| Crystal | Theory | Remark | Hole barrier [eV] |
|---|---|---|---|
| Ti3SiC2(0001) (P6_3/mmc)/SrCO3(001) (Pnma) stack | ML-r2SCAN+rVV10 with HSE06 band edges | this method failed a lab check | 5.52 |
| Im-3m Mo(110) on P21/m ZrSe3(001) | ML-r2SCAN+rVV10 with HSE06 band edges | this method failed a lab check | 0.94 |
| TaB(001) (Cmcm)/CuCl(110) (F-43m) stack, coincidence cell 2 | ML-r2SCAN+rVV10 with HSE06 band edges | this method failed a lab check | 1.31 |
| Nb3B4(001) (Immm)/Sb2Te3(0001) (R-3m) stack | ML-r2SCAN+rVV10 with HSE06 band edges | this method failed a lab check | 0.38 |
| PtGe(001) (Pnma)/Cu2ZnSnSe4(100) (I-4) stack | ML-r2SCAN+rVV10 with HSE06 band edges | this method failed a lab check | 0.53 |
| VH2(111) (Fm-3m)/V2O5(001) (P2_1/m) stack | ML-r2SCAN+rVV10 with HSE06 band edges | this method failed a lab check | 2.42 |
| Im-3m Ta(100) on P21/c Ba2Bi2O5(100) | ML-r2SCAN+rVV10 with HSE06 band edges | this method failed a lab check | 2.04 |
| Ta4N5(100) (I4/m)/AlN(10-10) (P6_3mc) stack | ML-r2SCAN+rVV10 with HSE06 band edges | this method failed a lab check | 3.18 |
| MoO2(100) (P4_2/mnm)/Ga2O3(0001) (R-3c) stack | ML-r2SCAN+rVV10 with HSE06 band edges | this method failed a lab check | 1.78 |
| I4/mcm Zr2Si(101) on P63mc AlN(0001)A | ML-r2SCAN+rVV10 with HSE06 band edges | this method failed a lab check | 3.16 |
| Al(110) (Fm-3m)/RbBr(100) (Fm-3m) stack | ML-r2SCAN+rVV10 with HSE06 band edges | this method failed a lab check | 3.49 |
| Pm-3m YPd3(100) on P2/c YTaO4(001) | ML-r2SCAN+rVV10 with HSE06 band edges | this method failed a lab check | 4.47 |
| CuAl(11-2) (C2/m)/CdP2(110) (Pna2_1) stack | ML-r2SCAN+rVV10 with HSE06 band edges | this method failed a lab check | 1.14 |
| SrTl(110) (Pm-3m)/CaSnF6(01-12) (R-3) stack, coincidence cell 2 | ML-r2SCAN+rVV10 with HSE06 band edges | this method failed a lab check | 7.54 |
| ZrB2(10-11) (P6/mmm)/NiSi3P4(102) (I-42m) stack | ML-r2SCAN+rVV10 with HSE06 band edges | this method failed a lab check | 0.42 |
| NbN(10-10) (P-6m2)/AlAs(110) (F-43m) stack, coincidence cell 2 | ML-r2SCAN+rVV10 with HSE06 band edges | this method failed a lab check | 1.04 |
| Co2MnSi(111) (Fm-3m)/BAs(111)A (F-43m) stack, coincidence cell 2 | ML-r2SCAN+rVV10 with HSE06 band edges | this method failed a lab check | 0.53 |
| ZrB2(11-20) (P6/mmm)/Ga2AsP(100) (P-4m2) [zincblende (110)] stack | ML-r2SCAN+rVV10 with HSE06 band edges | this method failed a lab check | 0.88 |
| CuAu(101) (P4/mmm)/Bi2S3(100) (Pnma) stack | ML-r2SCAN+rVV10 with HSE06 band edges | this method failed a lab check | 1.80 |
| Sn(110) (I4_1/amd)/LiO(0001) (P6_3/mmc) stack | ML-r2SCAN+rVV10 with HSE06 band edges | this method failed a lab check | 1.11 |
| Fm-3m Pt(100) on P63/mmc MnTe(0001) | ML-r2SCAN+rVV10 with HSE06 band edges | this method failed a lab check | 0.03 |
| TaN(11-20) (P-62m)/RbNdO2(10-14) (R-3m) stack | ML-r2SCAN+rVV10 with HSE06 band edges | this method failed a lab check; 4f levels left out | 1.58 |
| CoGa(110) (Pm-3m)/SrWO4(001) (I4_1/a) stack | ML-r2SCAN+rVV10 with HSE06 band edges | this method failed a lab check | 4.38 |
| Ti3InN(100) (Pm-3m)/Y2O3(110) (Ia-3) stack | ML-r2SCAN+rVV10 with HSE06 band edges | this method failed a lab check | 4.50 |
| CoPt(101) (P4/mmm)/SiC(110) (F-43m) stack | ML-r2SCAN+rVV10 with HSE06 band edges | this method failed a lab check | 1.51 |
| HoRh(110) (Pm-3m)/Cu3NbS4(110) (P-43m) stack | ML-r2SCAN+rVV10 with HSE06 band edges | this method failed a lab check; 4f levels left out | 1.99 |
| Cs(110) (Im-3m)/La2Hf2O7(110) (Fd-3m) stack | ML-r2SCAN+rVV10 with HSE06 band edges | this method failed a lab check | 4.71 |
| Pd4Se(100) (P-42_1c)/TlInSe2(100) (I4/mcm) stack | ML-r2SCAN+rVV10 with HSE06 band edges | this method failed a lab check | 0.76 |
| P63/mmc NiAs(10-10) on I4/mmm SrO2(001) | ML-r2SCAN+rVV10 with HSE06 band edges | this method failed a lab check | 1.40 |
| TiN(100) (Fm-3m)/TeO2(100) (P4_12_12) stack | ML-r2SCAN+rVV10 with HSE06 band edges | this method failed a lab check | 2.82 |
| Cmcm TaB(010) on Fm-3m NaH(100) | ML-r2SCAN+rVV10 with HSE06 band edges | this method failed a lab check | 4.31 |
| ZrW2(100) (Fd-3m)/MoO3(100) (Pnma) stack | ML-r2SCAN+rVV10 with HSE06 band edges | this method failed a lab check | 3.07 |